Estimates for ideal, clean interfaces

film of lanthanum oxybromide (001) [P4/nmm] on magnesium tantalate (100) [P4_2/mnm] by surrogate r²SCAN+rVV10 → ideal work of separation 0.25 J/m2
film of indium (110) [I4/mmm] on potassium tetrachloroplatinate (001) [P4/mmm] by surrogate r²SCAN+rVV10 (remark: this method failed a lab check: work of separation) → ideal work of separation 0.22 J/m2
film of titanium carbide (100) [Fm-3m] on SiC2N4 (100) [Pn-3m] by surrogate r²SCAN+rVV10 (remark: this method failed a lab check: work of separation) → ideal work of separation 0.88 J/m2
film of zirconium monotelluride (10-11) [P-6m2] on hafnium silicate (101) [I4_1/amd] by surrogate r²SCAN+rVV10 (remark: this method failed a lab check: work of separation) → ideal work of separation 1.8 J/m2
film of copper (100) [Fm-3m] on Pd2Ge (11-21) [P-62m] by surrogate r²SCAN+rVV10 → ideal work of separation 2.97 J/m2
film of BaPd (010) [Cmcm] on zinc monoarsenide (001) [Pbca] by surrogate r²SCAN+rVV10 (remark: this method failed a lab check: work of separation) → ideal work of separation 1.23 J/m2
film of palladium silicide (10-10) [P-62m] on strontium metavanadate (100) [Pnma] by surrogate r²SCAN+rVV10 (remark: this method failed a lab check: work of separation) → ideal work of separation 0.94 J/m2
interface between scandium (0001) and Zr-terminated calcium zirconate (010) by surrogate r²SCAN+rVV10 (remark: this method failed a lab check: a work of adhesion's change between two substrates) → ideal work of separation 2.01 J/m2
film of chrome carbide (001) [Pnma] on iron (110) [Im-3m] by surrogate r²SCAN+rVV10 → ideal work of separation 5.03 J/m2
I41/a CaWO4(112) on I-42d SiO2(110) by surrogate r²SCAN+rVV10 → ideal work of separation 1.75 J/m2
I41/amd YSi2(001) on Fm-3m Pd(111) by surrogate r²SCAN+rVV10 → ideal work of separation 4.09 J/m2
Pm-3m SrTl(110) on Pm-3m SmRh(110) by surrogate r²SCAN+rVV10 → ideal work of separation 1.67 J/m2
film of hafnium nitride (100) [Fm-3m] on silicon diselenide (110) [Ibam] by surrogate r²SCAN+rVV10 (remark: this method failed a lab check: work of separation) → ideal work of separation 0.75 J/m2
I4/mmm Y2BiO2(103) on Pbcn Rh2S3(001) by surrogate r²SCAN+rVV10 (remark: this method failed a lab check: work of separation) → ideal work of separation 1.6 J/m2
film of dizirconium silicide (101) [I4/mcm] on hafnium (0001) [P6_3/mmc] by surrogate r²SCAN+rVV10 → ideal work of separation 3.37 J/m2
I4/mcm Hf2Si(101) on Im-3m Cs(110) by surrogate r²SCAN+rVV10 → ideal work of separation 0.7 J/m2
film of titanium carbide (100) [Fm-3m] on barium trisulfide (001) [P-42_1m] by surrogate r²SCAN+rVV10 (remark: this method failed a lab check: work of separation) → ideal work of separation 1.06 J/m2
film of molybdenum digermanide (001) [Pnma] on tin dioxide (110) [P4_2/mnm] by surrogate r²SCAN+rVV10 (remark: this method failed a lab check: work of separation) → ideal work of separation 1.98 J/m2
film of Zr5Si3 (0001) [P6_3/mcm] on cadmium sulfide (0001)A [P6_3mc] by surrogate r²SCAN+rVV10 (remark: this method failed a lab check: work of separation) → ideal work of separation 2.4 J/m2
Cmcm ZrSi(111) on P212121 GeF2(011) by surrogate r²SCAN+rVV10 (remark: this method failed a lab check: work of separation) → ideal work of separation 0.91 J/m2
film of platinum (100) [Fm-3m] on AgLaOS (001) [P4/nmm] by surrogate r²SCAN+rVV10 (remark: this method failed a lab check: work of separation) → ideal work of separation 2.3 J/m2
interface between CuAu (101) and nickel disilicide (111) by surrogate r²SCAN+rVV10 (remark: this method has passed no lab check, and failed one on pairs that react) → ideal work of separation 2.58 J/m2
film of titanium disilicide (010) [Fddd] on lanthanum copper oxyselenide (101) [P4/nmm] by surrogate r²SCAN+rVV10 (remark: this method failed a lab check: work of separation) → ideal work of separation 1.49 J/m2
R-3m Ca2PI(0001) on F-43m ZnS(111)B by surrogate r²SCAN+rVV10 → ideal work of separation 0.2 J/m2
film of Ti2GaC (0001) [P6_3/mmc] on TbMg (110) [Pm-3m] by surrogate r²SCAN+rVV10 → ideal work of separation 2.81 J/m2
film of chromium monoboride (111) [Cmcm] on HZO (101) [P-1] [baddeleyite (-101)] by surrogate r²SCAN+rVV10 (remark: this method failed a lab check: work of separation) → ideal work of separation 1.89 J/m2
Im-3m Ta(110) on F-43m ZnS(110) by surrogate r²SCAN+rVV10 (remark: this method failed a lab check: work of separation) → ideal work of separation 2.6 J/m2
interface between aluminum (001) and Zr-terminated zirconium diboride (0001) by surrogate r²SCAN+rVV10 (remark: this method has passed no lab check, and failed one on pairs that react) → ideal work of separation 3.94 J/m2
film of tantalum hemicarbide (0001) [P-3m1] on lithium (110) [Im-3m] by surrogate r²SCAN+rVV10 → ideal work of separation 2.36 J/m2
interface between indium (101) and ditantalum boride (101) by surrogate r²SCAN+rVV10 (remark: this method has passed no lab check, and failed one on pairs that react) → ideal work of separation 2.77 J/m2
film of gallium nitride (10-10) [P6_3mc] on calcium sulfate (001) [Cmcm] by surrogate r²SCAN+rVV10 → ideal work of separation 0.51 J/m2
Pnma Cr3C2(001) on Fm-3m PbSe(100) by surrogate r²SCAN+rVV10 (remark: this method failed a lab check: work of separation) → ideal work of separation 2.23 J/m2